Estimates for ideal, clean interfaces

With ML-estimated r2SCAN+rVV10, we obtain for NiGe(001) on top of tetragonal HfO2(100) (remark: this method failed a lab check: work of separation) an interface separation energy of 1.49 J m-2.
Calculations on Hf3AlN(010) on top of Ca2Ge(100) with ML-estimated r2SCAN+rVV10 (remark: this method failed a lab check: work of separation) yield an interface separation energy of 1.85 J m-2.
With ML-estimated r2SCAN+rVV10, we obtain for P63/mmc WB2(0001) on P21/c SrBiO3(011) (remark: this method failed a lab check: work of separation) an interface separation energy of 3.17 J m-2.
Calculations on Zn(0001) on top of Pt2Si(100) with ML-estimated r2SCAN+rVV10 yield an interface separation energy of 2.44 J m-2.
With ML-estimated r2SCAN+rVV10, we obtain for Nb(110) bonded to RhSi(110) (remark: this method has passed no lab check, and failed one on pairs that react) a work of interfacial separation per unit area of 3.95 J m-2.
With ML-estimated r2SCAN+rVV10, we obtain for SrMg(111) on top of CaTi2O4(010) an interface separation energy of 1.76 J m-2.
With ML-estimated r2SCAN+rVV10, we obtain for Ba2ZrS4(001) on top of GaAs(100) an interface separation energy of 0.62 J m-2.
Calculations on ZrS(001) on top of ZrTe2(0001) with ML-estimated r2SCAN+rVV10 yield an interface separation energy of 0.6 J m-2.
With ML-estimated r2SCAN+rVV10, we obtain for ZrC(100) on top of Ti5Te4(100) an interface separation energy of 0.63 J m-2.
Calculations on hexagonal Co(0001) on top of TaNi3(100) with ML-estimated r2SCAN+rVV10 yield an interface separation energy of 4.56 J m-2.
With ML-estimated r2SCAN+rVV10, we obtain for Nb(111) on top of YbSi2(11-20) an interface separation energy of 3.46 J m-2.
With ML-estimated r2SCAN+rVV10, we obtain for Ru(0001) on top of TbHg(111) an interface separation energy of 3.42 J m-2.
With ML-estimated r2SCAN+rVV10, we obtain for Rh2O3(100) on top of cubic ZnS(110) an interface separation energy of 1.01 J m-2.
With ML-estimated r2SCAN+rVV10, we obtain for Cu3Al(001) on top of Ag(100) an interface separation energy of 2.24 J m-2.
With ML-estimated r2SCAN+rVV10, we obtain for CuZn(110) on ScN(001) (rock salt structure) (remark: this method failed its lab check) a work of interfacial separation per unit area of 1.24 J m-2.
Calculations on P63/mmc Ti(10-10) on I4/mcm W2B(101) with ML-estimated r2SCAN+rVV10 yield an interface separation energy of 5.56 J m-2.
With ML-estimated r2SCAN+rVV10, we obtain for ZnPtF6(01-12) on top of hexagonal MoS2(0001) an interface separation energy of 0.23 J m-2.
With ML-estimated r2SCAN+rVV10, we obtain for Sr(10-10) on top of fcc Co(111) an interface separation energy of 2.22 J m-2.
Calculations on TiRe(100) on top of PrMg(110) with ML-estimated r2SCAN+rVV10 yield an interface separation energy of 3.5 J m-2.
Calculations on CoSi2(110) on top of Sr2Ge(100) with ML-estimated r2SCAN+rVV10 (remark: this method failed a lab check: work of separation) yield an interface separation energy of 1.59 J m-2.
Calculations on P63/mmc Ti(0001) on P63/mmc Zr(10-11) with ML-estimated r2SCAN+rVV10 yield an interface separation energy of 3.82 J m-2.
With ML-estimated r2SCAN+rVV10, we obtain for Ti5Te4(100) on top of TiGe2(111) an interface separation energy of 1.06 J m-2.
With ML-estimated r2SCAN+rVV10, we obtain for Pt3Si(11-1) on top of LaCd(110) an interface separation energy of 3.4 J m-2.
With ML-estimated r2SCAN+rVV10, we obtain for Fm-3m ScS(100) on C2/c Cu6Sn5(001) an interface separation energy of 1.11 J m-2.
Calculations on RuB2(110) on top of KI(110) with ML-estimated r2SCAN+rVV10 (remark: this method failed a lab check: work of separation) yield an interface separation energy of 0.59 J m-2.
Calculations on IrO2(110) on top of CrB4(100) with ML-estimated r2SCAN+rVV10 yield an interface separation energy of 3.83 J m-2.
With ML-estimated r2SCAN+rVV10, we obtain for Fm-3m Al(100) on P4/mmm PdHg(101) an interface separation energy of 2.55 J m-2.
Calculations on Be(0001) on top of TaSe3(10-1) with ML-estimated r2SCAN+rVV10 yield an interface separation energy of 0.38 J m-2.
With ML-estimated r2SCAN+rVV10, we obtain for InN(10-10) on top of K2PtCl6(111) an interface separation energy of 0.77 J m-2.
With ML-estimated r2SCAN+rVV10, we obtain for F-43m CuI(100) on Fm-3m SrF2(110) an interface separation energy of 0.34 J m-2.
With ML-estimated r2SCAN+rVV10, we obtain for Pd4S(001) on top of OsAl2(001) (remark: this method failed a lab check: work of separation) an interface separation energy of 4.49 J m-2.
With ML-estimated r2SCAN+rVV10, we obtain for AlF3(10-14) on top of Li2AgSb(110) an interface separation energy of 1.03 J m-2.